## BaPtAl2(001) [Cmcm]
ML-DFT (r2SCAN) results
workfunction: 3.52 eV

## SrB2C2(101) [I4/mcm], from the bulk band edges
ML-hybrid DFT (HSE06) results
IP: 4.14 eV

## CaCeSiO5(110) [C2/c]
ML-DFT (r2SCAN) results
IP: 6.24 eV

## Pd2Ga/AlGaAs2(001) metal-semiconductor junction
ML-DFT (r2SCAN) results
interfacial energy γ: 0.90 J/m2

## Ti0.51Al0.49O0.9N0.57 glass
ML-r²SCAN+rVV10 results
remark: a learned potential made the glass
Young's modulus: 166 GPa

## P-62m TaN(10-11) on P-3m1 Sb2Te(0001)
ML-r²SCAN+rVV10 results
remark: this method failed a lab check
interface separation energy: 1.15 J/m2

## Cd3Pd5Pt7Au5 [P222], (311) surface
ML-DFT (r2SCAN) results
specific surface energy: 1.34 J/m2

## cadmium metaarsenate(10-12) [P-31m]
an ML model of the study of adsorption in HSE06 (starting from r²SCAN's structures) results
adsorption energy E_ads of H2O calculated with the HSE06 hybrid functional: -0.90 eV

## potassium peroxide [P-62m]
ML-r²SCAN and r²SCAN+rVV10 results
optical permittivity ε_opt: 2.40

## TiO2-Al2O3-B2O3-La2O3 glass (molar ratio 61.1:16.7:15.3:6.9)
ML-r²SCAN+rVV10 results
remark: a learned potential made the glass
Young's modulus: 105 GPa

## Rb5CuBi2 [R-3m]
ML-hybrid DFT (HSE06) results
estimated band-gap energy: 0.97 eV

## VCr4Co4 [Fmmm]
ML-DFT (r2SCAN) results
plasma frequency: 2.87 eV